Surrogate-model predictions

estimated HSE06 hybrid DFT predicts that the carbon-sulfur pair (C_Hf–S_O) in hafnium oxide (HfO2) [Pca21] has an association energy for (C_Hf-S_O)′′ formed from C_Hf′′ + S_O× (positive means attraction) of 2.11 eV. ML-predicted HSE06 hybrid DFT gives the gallium-phosphorus pair (Ga_O–P_O) in rutile SnO2 [P42/mnm] an association energy for neutral pair from neutral constituents (positive means attraction) of 2.12 eV. ML-predicted HSE06 hybrid DFT gives the fluorine-iron pair (F_i–Fe_i) in diamond cubic Si [Fd-3m] an association energy for (F_i-Fe_i)× formed from F_i′ + Fe_i• (positive means attraction) of 1 eV. surrogate HSE06 hybrid DFT gives the sodium-chlorine pair (Na_Ga–Cl_i) in zincblende GaAs (remark: shallow levels aren't counted) a (+1/0) charge transition level above the VBM of 0.03 eV. ML-estimated r2SCAN meta-GGA gives vanadium migration by the interstitial mechanism in ZrO2 [P21/c] (monoclinic, charge 0) a migration barrier of 2.56 eV. estimated HSE06 hybrid DFT gives the hafnium-lithium pair (Hf_Al–Li_i) in theta-Al2O3 [C2/m] an association energy for (Hf_Al-Li_i)′′ formed from Hf_Al′ + Li_i′ (positive means attraction) of 0.8 eV. ML-estimated HSE06 hybrid DFT predicts that the phosphorus-manganese pair (P_C–Mn_i) in C [Fd-3m] has an association energy for neutral pair from neutral constituents (positive means attraction) of 2.43 eV. estimated HSE06 hybrid DFT predicts that the phosphorus-zirconium pair (P_Si–Zr_Si) in sinoite (Si2N2O) (remark: shallow levels aren't counted) has a (-1/-3) charge transition level above the VBM of 5.99 eV. ML-estimated HSE06 hybrid DFT predicts that the carbon-calcium pair (C_O–Ca_In) in cubic In2O3 has an association energy for (C_O-Ca_In)••• formed from C_O•••• + Ca_In′ (positive means attraction) of 1.85 eV. ML-predicted HSE06 hybrid DFT gives O on Ti's site next to Sn on Ti's site in anatase TiO2 [I41/amd] an association energy for (O_Ti-Sn_Ti)•• formed from O_Ti•• + Sn_Ti× (positive means attraction) of 0.21 eV. ML-estimated HSE06 hybrid DFT predicts that Nb on Ga's site next to interstitial Fe in wurtzite GaN [P63mc] has an association energy for Fermi level at the conduction band minimum (positive means attraction) of 0.65 eV. ML-predicted HSE06 hybrid DFT predicts that the magnesium-tin pair (Mg_Si–Sn_Si) in β-Si3N4 [P63/m] has an association energy for (Mg_Si-Sn_Si)• formed from Mg_Si× + Sn_Si× + h⁺ (positive means attraction) of 0.39 eV. surrogate HSE06 hybrid DFT gives Cu on Zr's site next to Sc on Hf's site in HfZrO4 [Pc] (an ordered alloy) an association energy for (Cu_Zr-Sc_Hf)′′′ formed from Cu_Zr′′ + Sc_Hf′ (positive means attraction) of -0.09 eV. surrogate HSE06 hybrid DFT gives Hf on C's site next to N on C's site in 3C-SiC [F-43m] (remark: shallow levels aren't counted) a (+3/+2) charge transition level below the CBM of 1.93 eV. surrogate HSE06 hybrid DFT predicts that the boron-sulfur pair (B_Ti–S_O) in tetragonal SrTiO3 [I4/mcm] has an association energy for (B_Ti-S_O)•••••• formed from B_Ti× + S_O•••••• (positive means attraction) of 2.15 eV. ML-estimated HSE06 hybrid DFT gives the tin–vacancy pair moving on the cadmium sublattice in zincblende CdTe (charge state 0) a migration barrier of 1.51 eV. ML-estimated HSE06 hybrid DFT predicts that Sb on Al's site next to a vacancy of Al in wurtzite AlN [P63mc] has an association energy for Fermi level in the middle of the gap (positive means attraction) of 3.42 eV. surrogate HSE06 hybrid DFT predicts that the titanium-hydrogen pair (Ti_Ga–H_i) in cubic GaSb (remark: shallow levels aren't counted) has a (+2/0) charge transition level above the VBM of 0.05 eV. ML-predicted HSE06 hybrid DFT gives the cadmium-gallium pair (Cd_Ge–Ga_Ge) in diamond-cubic Ge an association energy for (Cd_Ge-Ga_Ge)′′′ formed from Cd_Ge′′ + Ga_Ge′ (positive means attraction) of -0.88 eV. estimated HSE06 hybrid DFT gives the cobalt-lithium pair (Co_i–Li_i) in tetragonal SnO (remark: shallow levels aren't counted) a (+3/+2) charge transition level below the CBM of 0.5 eV. ML-predicted HSE06 hybrid DFT predicts that As migration by the interstitial mechanism in LiTaO3 [R3c] (rhombohedral, charge +3) has a migration barrier of 2.16 eV. surrogate HSE06 hybrid DFT gives Re on La's site next to a vacancy of La in hexagonal La2O3 [P-3m1] an association energy for neutral pair from neutral constituents (positive means attraction) of 6.2 eV. ML-estimated HSE06 hybrid DFT gives the carbon-antimony pair (C_O–Sb_Al) in rhombohedral LaAlO3 [R-3c] (remark: shallow levels aren't counted) a (+6/+4) charge transition level above the VBM of 1.97 eV. estimated HSE06 hybrid DFT gives the lithium-cobalt pair (Li_In–Co_i) in indium gallium zinc oxide (InGaZnO4) [P2/m] (ordered alloy) (remark: shallow levels aren't counted) a (+2/+1) charge transition level above the VBM of 0.16 eV. surrogate HSE06 hybrid DFT gives the aluminum-hydrogen pair (Al_Si–H_i) in zincblende Si0.5Ge0.5 [F-43m] (ordered alloy) an association energy for neutral pair from neutral constituents (positive means attraction) of 1.49 eV. surrogate HSE06 hybrid DFT predicts that the niobium-potassium pair (Nb_Hf–K_i) in hafnon (HfSiO4) (remark: shallow levels aren't counted) has a (+2/+1) charge transition level above the VBM of 3.33 eV. surrogate r2SCAN meta-GGA predicts that diffusion of interstitial copper in bixbyite Sc2O3 (charge state +2) has a migration barrier of 1.08 eV. surrogate HSE06 hybrid DFT gives the yttrium-vacancy pair (Y_Cu–Vac_O) in cuprite (Cu2O) an association energy for (Y_Cu-Vac_O)• formed from Y_Cu• + Vac_O× (positive means attraction) of 0.36 eV. estimated HSE06 hybrid DFT predicts that Ga on Mg's site next to S on O's site in MgO [Fm-3m] has an association energy for Fermi level at the conduction band minimum (positive means attraction) of 0.68 eV. ML-estimated HSE06 hybrid DFT predicts that the lanthanum-zinc pair (La_W–Zn_W) in 2H-WS2 [P63/mmc] has an association energy for Fermi level at the valence band maximum (positive means attraction) of 1.48 eV. surrogate r2SCAN meta-GGA gives the bromine–vacancy pair moving on the carbon sublattice in rocksalt TaC a migration barrier of 3.59 eV. ML-predicted HSE06 hybrid DFT gives In on Ga's site next to P on Ga's site in beta-Ga2O3 [C2/m] (remark: shallow levels aren't counted) a (+2/0) charge transition level above the VBM of 3.67 eV.